Task: estimate the ML-r²SCAN+rVV10 with HSE06 band edges result for a PtSi(100) contact to BaO₂(001) (remark: this method failed a lab check).
Answer: Schottky barrier height for electrons 2.5 eV

Task: estimate the ML-r²SCAN+rVV10 with HSE06 band edges result for the AlN(10-10)/CuGaSe₂(110) interface.
Answer: valence-band edge of AlN above that of CuGaSe₂ -2.0 eV

Task: estimate the ML-r²SCAN+rVV10 with HSE06 band edges result for single-layer antimonene/TaN(110) (remark: this method failed a lab check).
Answer: Schottky barrier height for electrons 0.9 eV

Task: estimate the ML-r²SCAN+rVV10 result for Ca₄P₂I [R-3m, no. 166].
Answer: bulk elastic modulus 30 GPa

Q: What does ML-r2SCAN meta-GGA give for NiZn on Ga2AsP(110)?
A: The interface energy E_int is 0.9 J/m².

Task: estimate the ML-r²SCAN+rVV10 result for TlRb₅Cl₆ [C2/m, no. 12].
Answer: valence-band hole effective mass 8 m_0

Task: estimate the ML-DFT (PBEsol) result for Co2SiAl [Fm-3m].
Answer: electron-phonon resistivity at 300 K 6 micro-ohm cm

Q: What does ML-r²SCAN+U give for FeInF₅ [Immm, no. 71] (remark: without LO-TO splitting)?
A: The highest optical phonon frequency at Γ is 583 cm⁻¹.

Task: estimate the ML-r2SCAN meta-GGA result for CaYCuS3 [P21/m].
Answer: G-modulus 33 GPa

Q: What does ML-r2SCAN meta-GGA give for MgPd₆Pt₂(100) [P4₂/mnm, no. 136]?
A: The WF is 4.8 eV.

Task: estimate the ML-r²SCAN+rVV10 with HSE06 band edges result for single-layer GaSe/PtTe₂ (remark: this method failed a lab check).
Answer: Schottky barrier height for electrons 1.0 eV

Q: What does ML-r2SCAN meta-GGA give for LaOsPd₃ [I4mm, no. 107]?
A: The electron-phonon resistivity at 300 K is 37 micro-ohm cm.

Task: estimate the ML-r²SCAN with HSE06's shift result for melt-quenched amorphous boron aluminum tellurium oxynitride (Al/(B+Al+Te) = 0.34, Te/(B+Al+Te) = 0.15, N/(N+O) = 0.24) (remark: a learned potential made the glass; this method failed a lab check).
Answer: estimated band gap energy by the Tauc method 4.1 eV

Q: What does ML-r2SCAN meta-GGA give for C₉H₄Cl₆O₄ [C2/c, no. 15]?
A: The total (electronic + ionic) dielectric constant is 4.3.

Q: What does ML-r2SCAN meta-GGA give for an amorphous SiO₂–HfO₂ dielectric stack incorporating a layer of Zr–Li–O with cation fractions of 75% Zr and 25% Li (remark: a learned potential made the glass; this method failed a lab check; the HfO2 is largely crystalline)?
A: The ΔVth is -0.36 V.

Q: What does ML-r²SCAN+rVV10 give for a neutral Te vacancy in Ag2InAlTe4 [I-4] (Te-rich)?
A: The formation energy is 2.3 eV.